formula & symmetry & theory & shear elastic modulus [GPa] \\
\hline
monoclinic Pd$_{5}$Mn$_{2}$ & No. 12 & ML-DFT-PBEsol & 66 \\
orthorhombic Ca$_{3}$SeS$_{2}$ & No. 71 & ML-r2SCAN+rVV10 & 41.7 \\